Surrogate-model predictions

Compound; Symmetry; Method; Estimated Eg (with SOC) [eV]
NpRb6O6; R-3; ML-r2SCAN+rVV10; 1.78
UPdSrSe3; P2_1/m; ML-r2SCAN+rVV10; 0.00